Estimates, from a fitted model

Thanks — so U2Ag has an ML-estimated formation enthalpy of 0.10 eV/atom, right?